| Crystal | Functional | Remark | low-frequency dielectric constant |
|---|---|---|---|
| glassy Si₀.₅B₀.₂₇Zr₀.₁₅Al₀.₀₈O₁.₈₂₅ | ML-r²SCAN | a learned potential made the glass | 5.39 |